Surrogate-model predictions.

Crystal, Space group, Case, Functional, Remark, Result
"Ta5N6(10-12) (P63/mcm) grown on V3B2(110) (P4/mbm), lattice match 2", -, -, ML-r2SCAN+rVV10, this method failed a lab check, work of separation 4.2 J/m²
β-AlGaO3/β-In0.25Ga1.75O3 on β-Al0.25Ga1.75O3(001), -, -, an ML model of a dielectric-dependent hybrid with spin–orbit coupling, this method failed a lab check, hole barrier from the first layer into the second -0.1 eV
Hg7CdAl16O32, P-43m, carriers: electrons, "ML-HSE06 with spin-orbit coupling where it matters, over all directions", -, mean electron mass 0.4 m_e
YB12 on ZnO(000-1), -, -, ML-r2SCAN with HSE06 band edges, this method failed a lab check, electron barrier -0.1 eV
"melt-quenched amorphous SiMgTaON (16.3 at.% Si, 14.1 at.% Mg, 7.6 at.% Ta, 54.6 at.% O and 7.4 at.% N)", -, -, ML-DFT (r2SCAN), a learned potential made the glass, formation energy -2.7 eV/atom
"melt-quenched amorphous aluminum lanthanum silicon boron oxide (La/(Al+La+Si+B) = 0.27, Si/(Al+La+Si+B) = 0.1, B/(Al+La+Si+B) = 0.09)", -, -, ML-r2SCAN+rVV10, a learned potential made the glass, density 4.1 g/cm³
Fm-3m Rh2P(110) on Immm Na2PtO2(001), -, -, ML-r2SCAN+rVV10 with HSE06 band edges, this method failed a lab check, electron barrier 2.4 eV
Bi5Ga3Cl12, Pbca, -, ML-r2SCAN+rVV10, -, hole mass 8 m_e
amorphous Ta63W37 oxide, -, -, ML-r2SCAN with HSE06's shift, a learned potential made the glass; this method failed a lab check, estimated Tauc gap 4.1 eV
B2CS (010), Pmc21, -, ML-DFT (r2SCAN), -, ionization energy 5.1 eV
"HfO2 with a largely disordered Pb3Ir overlayer, interfacial oxygen 4.5 nm⁻²", -, -, ML-DFT (r2SCAN), a learned potential made the glass; this method failed a lab check, effective work function 4.7 eV
C18H15Cl3O2 (010), P-1, from the bulk band edges, ML-hybrid DFT (HSE06), -, ionization energy 5.9 eV